Task: estimate the ML-r²SCAN result for a NbPtSi/CdTe (001) Schottky junction.
Answer: γ_int 1.25 J/m²

Q: What does ML-r²SCAN give for C49-TiSi2 on GaSb(001)?
A: The γ_int is 1.06 J/m².

Task: estimate the ML-r²SCAN result for a Mo5Si3/SiGe (110) Schottky junction.
Answer: γ_int 1.49 J/m²

Task: estimate the ML-r²SCAN result for a Cr3Si/CdSe (000-1) Schottky junction.
Answer: γ_int 1.69 J/m²

Q: What does ML-r²SCAN give for a CoGa3/Ga2AsSb (110) Schottky junction?
A: The γ_int is 0.79 J/m².

Task: estimate the ML-r²SCAN result for a FeNi3/α-Ga2O3 (0001) Schottky junction.
Answer: γ_int 2.32 J/m²

Task: estimate the ML-r²SCAN result for a ScZn/InP (100) Schottky junction.
Answer: γ_int -0.93 J/m²

Task: estimate the ML-r²SCAN result for a NbGe2/AlGaSb2 (110) Schottky junction.
Answer: γ_int 1.11 J/m²

Q: What does ML-r²SCAN give for a Sc2Pt/6H-SiC (0001) Schottky junction?
A: The γ_int is 1.25 J/m².

Q: What does ML-r²SCAN give for an IrGa/4H-SiC (0001) Schottky junction?
A: The γ_int is 1.02 J/m².

Task: estimate the ML-r²SCAN result for a Pt7Cu/GaN (0001) Schottky junction.
Answer: γ_int 0.32 J/m²

Q: What does ML-r²SCAN give for ZrZn2 on diamond(001)?
A: The γ_int is 3.27 J/m².

Task: estimate the ML-r²SCAN result for a Ti3Ir/InP (110) Schottky junction.
Answer: γ_int -0.30 J/m²

Task: estimate the ML-r²SCAN result for Mg on H-terminated diamond(111).
Answer: γ_int -0.27 J/m²

Q: What does ML-r²SCAN give for an Ir/F-terminated diamond (111) Schottky junction?
A: The γ_int is -2.50 J/m².

Task: estimate the ML-r²SCAN result for a GdSi2/GaN (0001) Schottky junction.
Answer: γ_int 0.37 J/m²

Task: estimate the ML-r²SCAN result for a RuO2/diamond (111) Schottky junction.
Answer: γ_int 2.40 J/m²

Q: What does ML-r²SCAN give for a Ca/4H-SiC (000-1) Schottky junction?
A: The γ_int is 1.07 J/m².

Task: estimate the ML-r²SCAN result for ScNi2 on InGaAs2(001).
Answer: γ_int 0.06 J/m²

Task: estimate the ML-r²SCAN result for a LaZn5/ZnO (0001) Schottky junction.
Answer: γ_int -1.10 J/m²

Task: estimate the ML-r²SCAN result for an AuSn/Ga2AsSb (001) Schottky junction.
Answer: γ_int 0.52 J/m²

Q: What does ML-r²SCAN give for Au3In on AlSb(001)?
A: The γ_int is 0.15 J/m².

Task: estimate the ML-r²SCAN result for Hf3Ge2 on SiGe(110).
Answer: γ_int 0.90 J/m²

Q: What does ML-r²SCAN give for Ca2In on Ga2AsP(110)?
A: The γ_int is -0.78 J/m².